Estimated by a model fitted to DFT

4H-SiC, substitutional B on the C site adjacent to a single Li interstitial; surrogate HSE06; complex binding energy, B_C(-1) + Li_i(+1) → B_C–Li_i(0) 1.03 eV
bulk 2H-WS2, Li_i defect immediately neighbouring one Li atom in an interstitial position; ML-HSE06; binding energy (positive if they attract) (Li_i(+1) + Li_i(+1) + 2 e⁻ → Li_i–Li_i(0)) -0.42 eV
HfO2 (space group Pca21), interstitial Be atom directly beside Na at a site normally held by Hf; ML-estimated HSE06; binding energy when E_F lies at the conduction band's bottom -0.4 eV
monoclinic ZrO2, B_Zr-Ta_Zr pair; ML-predicted HSE06; complex binding energy for total charge +3 -0.06 eV
wurtzite ZnO, single Nb atom replacing Zn and the Mg_Zn substitutional defect on neighbouring sites; ML-predicted HSE06; binding energy in the neutral charge state 0.01 eV
orthorhombic Si2N2O, Li_Si substitution beside arsenic on the oxygen site; estimated HSE06; binding energy (positive if they attract) (As_O(+1) + Li_Si(0) → As_O–Li_Si(+1)) 5.56 eV
hexagonal BN, one Fe atom in an interstitial position and the Hf-on-B substitution side by side; ML-predicted HSE06; binding energy (attraction positive) for Hf_B(-1) + Fe_i(0) → Hf_B–Fe_i(-1) 2.19 eV
quartz-type GeO2, complex of C in place of one O atom and Fe substituting for Ge; ML-predicted HSE06; binding energy with the Fermi level at mid-gap 1.88 eV